ML estimates for possibly hypothetical materials (not calculations)

Crystal & Space group & Theory & Result \\
\hline
ZnPtO3 & R-3 & ML-r²SCAN & estimated gap slope with log volume -2.60 eV \\
Al$_{2}$Ge$_{2}$O$_{7}$ & No. 227 & ML-r²SCAN & elastic constant (C11) 471 GPa \\